# A fitted model's guesses for known or invented materials (not first-principles results)

crystal & symmetry & method & remark & result \\
\hline
CaGe$_{0.5}$Zr$_{0.5}$O$_3$/SrHf$_{0.25}$Zr$_{0.75}$O$_3$, pseudomorphic on KTaO$_3$(001) & - & an ML model of a dielectric-dependent hybrid + spin-orbit coupling & this method failed a lab check & valence-band edge of CaZr$_{0.5}$Ge$_{0.5}$O$_3$ above that of SrZr$_{0.75}$Hf$_{0.25}$O$_3$ 0.02 eV \\
tetragonal Si$_3$Ge (112) [diamond structure (110)]/orthorhombic Ag$_2$GeO$_3$ (001) stack & - & ML-r2SCAN+rVV10 with HSE06 band edges & - & valence-band edge of Si$_3$Ge above that of Ag$_2$GeO$_3$ 0.98 eV \\
Sn(100) on Ti-ended Ti2SnC(0001) (211 MAX structure) & - & ML-r2SCAN+rVV10 & this method failed a lab check & interfacial work of separation 3.38 J/m² \\
(1 1 0)-oriented WMg$_3$P$_4$ surface & P1, no. 1 & ML-r2SCAN meta-GGA & - & surface energy γ 0.68 J/m² \\